# Machine-learning estimates for known or invented materials (not simulated directly)

| Compound | Theory | Remark | Formation energy [eV/atom] |
|---|---|---|---|
| amorphous Sc2O3-SrO-SiO2 (molar ratio 32.5:47.7:19.9) | ML-DFT-r2SCAN | a learned potential made the glass | -3.38 |
| amorphous La0.73Si0.23Al0.04O1.04N0.38 | ML-DFT-r2SCAN | a learned potential made the glass | -2.84 |